Neural-network predictions for materials that may not exist (not simulated directly).

Within ML-r2SCAN+rVV10, NbCoZnSb2 (space group I4/mmm) is found to have a mean atomic volume of 18.7 Å3/atom.

Within ML-r2SCAN+rVV10, LiGeSbSe$_3$ (space group P3m1, #156) is found to have a hole DOS effective mass of 1.57 m_0.

RhB3O6 (space group C2) was studied in ML-r2SCAN shifted to the HSE06 gap + spin-orbit coupling, where its refractive index at 589 nm equals 1.96.

Ta$_2$Pd$_2$SnCa (space group Pm, #6) was studied in ML-r2SCAN, where its predicted SOC-corrected minimum direct gap equals 0.49 eV.

GdMg$_3$Nb$_3$O$_{13}$ (space group P2/m, #10) (T = 300 K) was studied in ML-r2SCAN, where its lattice thermal diffusivity equals 1.30 mm²/s.

Within ML-r2SCAN, Hf$_5$Pd$_2$Pt$_3$O$_{10}$ (space group R3m, #160) is found to have a σ$_{abs}$/V for a small spherical nanoparticle in water at λ = 700–1350 nm of 7.39 μm²/μm³.

Fddd TiGe2(010) on Cmcm TiSi2(001) was studied in ML-r2SCAN+rVV10, where its shortest film–substrate distance equals 2.37 Å.

I4/mmm In(101) on P4/nmm SrHCl(001) was studied in ML-r2SCAN+rVV10 with HSE06 band edges (remark: this method failed a lab check), where its barrier height Φ$_{Bp}$ equals 3.10 eV.